Approximate values from a learned model.

Formula & Space group & Functional & Electron density of states mass [m_e] \\
\hline
tetragonal ZnPtTeO$_6$ & No. 102 & ML-DFT (r2SCAN) & 0.52 \\
monoclinic Cs$_3$La$_2$YO$_6$ & No. 12 & ML-DFT (r2SCAN) & 0.98 \\
AsAlBr3Cl & P1 & ML-r2SCAN+rVV10 & 3.7 \\
hexagonal RbNaSn$_2$SbAs & No. 173 & ML-r2SCAN+rVV10 & 0.32 \\
trigonal TlYGeBr$_6$ & No. 149 & ML-r2SCAN+rVV10 & 3.4 \\
tetragonal KCu$_2$AcF$_8$ & No. 119 & ML-DFT (r2SCAN) & 19.1 \\
LiCrV2O7 & C2 & ML-r2SCAN+U & 3.8 \\
tetragonal Rb$_4$NiTe$_4$ & No. 137 & ML-r2SCAN+rVV10 & 4.6 \\
B12H11FeNO5S & P-1 & ML-r2SCAN+rVV10 & 10.0 \\
monoclinic Rb$_2$PaNbP$_4$O$_{16}$ & No. 4 & ML-DFT (r2SCAN) & 21.8 \\
orthorhombic Ba$_4$TaVMoWN$_{10}$ & No. 36 & ML-DFT (r2SCAN) & 3.1 \\
tetragonal I(BH$_4$)$_4$ & No. 137 & ML-r2SCAN+rVV10 & 2.8 \\
tetragonal AgInGeSe$_4$ & No. 82 & ML-r2SCAN+rVV10 & 0.184 \\
orthorhombic SmAsTe & No. 62 & ML-r2SCAN+rVV10 & 0.33 \\
triclinic C$_2$O$_8$Br$_3$CuP & No. 2 & ML-r2SCAN+rVV10 & 14.1 \\
K4US5 & I4/m & ML-DFT (r2SCAN) & 24.8 \\
C24H30Al8O6S2 & P-1 & ML-r2SCAN+rVV10 & 7.1 \\
monoclinic Na$_2$TaCdHS$_4$ & No. 11 & ML-r2SCAN+rVV10 & 2.20 \\
RbTl2YCl6 & R3 & ML-r2SCAN+rVV10 & 3.6 \\
tetragonal SrMgSi$_2$P$_4$ & No. 82 & ML-r2SCAN+rVV10 & 0.66 \\
trigonal RbTlTaCl$_6$ & No. 163 & ML-r2SCAN+U & 7.4 \\
C10Mg8O3 & P-1 & ML-r2SCAN+rVV10 & 2.14 \\
HPtClO6 & P-31c & ML-DFT (r2SCAN) & 5.6 \\
NaRb2UCl6 & C2/m & ML-r2SCAN+U & 1.34 \\
triclinic CsH$_3$As$_4$O$_{12}$ & No. 1 & ML-DFT (r2SCAN) & 0.54 \\
Ag2Cr3TaS8 & Pmna & ML-DFT (r2SCAN) & 0.96 \\
tetragonal KNa$_4$Br$_5$ & No. 87 & ML-r2SCAN+rVV10 & 0.34 \\
monoclinic K$_2$Zn$_3$(SeO$_3$)$_4$ & No. 15 & ML-DFT (r2SCAN) & 6.4 \\
monoclinic Na$_3$Ga(BO$_3$)$_2$ & No. 14 & ML-DFT (r2SCAN) & 0.52 \\
TlBaSrYCu2O7 & Pm & ML-DFT (r2SCAN) & 1.49 \\
orthorhombic RbNaUS$_4$ & No. 63 & ML-r2SCAN+rVV10 & 8.0 \\
cubic Ra$_2$DyRuO$_6$ & No. 225 & ML-DFT (r2SCAN) & 1.52 \\